Estimated by a model fitted to DFT

formula, functional, remark, work of interfacial separation [J/m2]
hexagonal VP(10-10) grown on cubic InTe(111), estimated r2SCAN+rVV10, -, 1.1
cubic ZrRh3(110) grown on tetragonal SnO(001), estimated r2SCAN+rVV10, this method failed a lab check: work of separation, 2.17
cubic Co2MnSi(110) grown on orthorhombic PdSe2(001), estimated r2SCAN+rVV10, this method failed a lab check: work of separation, 1.7
orthorhombic SrRuO3(010) grown on orthorhombic NaMgF3(010), estimated r2SCAN+rVV10, this method failed a lab check: work of separation, 1.86